Wherever a method is named below, the value is a machine-learned estimate of what it would give, not a calculation or measurement. Some random noise has been added.

At the ML-estimated HSE06 level, the association energy (energy released on pairing, with all species neutral) for SiGe, ordered as zinc blende (the real alloy is random) containing the Y_Ge substitutional defect and substitutional Ga on the Si site as nearest neighbours is 0.9 eV.
Here the interstitial binding energy (relative to the existing neutral cluster and a distant neutral interstitial, positive if bound) for the Zn interstitial held at the P3V complex in germanium is given by ML-estimated HSE06 as 4.4 eV.
The short answer is that the ML-estimated HSE06 pairing energy (isolated neutral defects minus neutral pair, positive if bound) for the 1NN complex of Cd on a host lattice site with the O_Ge substitutional defect in Ge is 1.75 eV.
The ML-estimated HSE06 result for the interstitial-to-cluster binding energy of the complex formed when a single Ag interstitial joins the vacancy-dopant cluster Te4V in Ge (remark: all defects neutral) is 1.2 eV.
Turning to the first-neighbour pair formed by substitutional B on the Ge site and an extra W atom between lattice sites in Ge, the ML-estimated HSE06 binding energy (energy released when two neutral defects form a neutral pair) amounts to 1.6 eV.
Turning to interstitial Na with an extra Au atom between lattice sites as its nearest neighbour in SiGe (F-43m), the ML-estimated HSE06 binding energy (separated minus paired, all defects neutral) amounts to about 1.18 eV.
